Neural-network predictions.

CaPt3Ge (P4mm) / ML-r2SCAN / vibrational zero-point energy 25.3 meV per atom
ScAgAu$_4$ (P4/mmm) / ML-r2SCAN / ε$_2$ at 633 nm 12.5
TaMoO$_2$S$_2$ (P$\bar{6}$m2) / ML-r²SCAN+rVV10 / modulus of elasticity in tension 110 GPa
SiSn$_2$B$_{10}$As (C2/m) / ML-r²SCAN+rVV10 / total magnetic moment per atom 0.000 μB per atom